F-43m CdSe(110) on I41/amd ZrSiO4(110); ML-r2SCAN+rVV10 (remark: this method failed a lab check); work of separation 0.45 J/m²
hexagonal Zn(0001) on zircon-type HfSiO4(100); ML-r2SCAN+rVV10 (remark: this method failed a lab check); work of separation 0.52 J/m²
tetragonal Pd4S(001) on monoclinic YTaO4(001); ML-r2SCAN+rVV10 (remark: this method failed a lab check); work of separation 1.29 J/m²
rhombohedral Sb(0001) on hexagonal Ti2AlC(0001), coincidence cell 2; ML-r2SCAN+rVV10 (remark: this method failed a lab check); work of separation 2.36 J/m²
P-3m1 MgO2H2(0001) on P-3m1 CaMg2Bi2(0001); ML-r2SCAN+rVV10 (remark: this method failed a lab check); work of separation 0.56 J/m²
I-42d CuGaS2(110) on P-3m1 SrZn2As2(0001); ML-r2SCAN+rVV10 (remark: this method failed a lab check); work of separation 0.75 J/m²
tetragonal MoSi2(001) on trigonal SiO2(01-11), coincidence cell 2; ML-r2SCAN+rVV10 (remark: this method failed a lab check); work of separation 1.81 J/m²
monoclinic HgCdO2(11-1) on rock-salt MgO(100); ML-r2SCAN+rVV10 (remark: this method failed a lab check); work of separation 0.71 J/m²
CrB-type TaB(010) on fcc Al(100); ML-r2SCAN+rVV10 (remark: this method failed a lab check); work of separation 4.45 J/m²
P4/mmm NbRu(101) on P63/mmc Ru(0001), fit 2; ML-r2SCAN+rVV10 (remark: this method failed a lab check); work of separation 5.50 J/m²
rhombohedral Sb(0001) on TiO2(100) (P4_2/mnm); ML-r2SCAN+rVV10 (remark: this method failed a lab check); work of separation 0.26 J/m²
Fm-3m CaTe(100) on Pnma CsPbBr3(010); ML-r2SCAN+rVV10 (remark: this method failed a lab check); work of separation 0.55 J/m²
cubic SrHg(110) on cubic ZnAl2O4(111); ML-r2SCAN+rVV10 (remark: this method failed a lab check); work of separation 2.64 J/m²
P63/mcm Sc5Si3(0001) on P63/mmc Cr2AlC(10-10); ML-r2SCAN+rVV10 (remark: this method failed a lab check); work of separation 2.36 J/m²
CsCl-type PrCd(110) on 1T'-MoTe2(001); ML-r2SCAN+rVV10 (remark: this method failed a lab check); work of separation 1.23 J/m²
cubic ZrRu(111) on rhombohedral KYS2(0001); ML-r2SCAN+rVV10 (remark: this method failed a lab check); work of separation 0.37 J/m²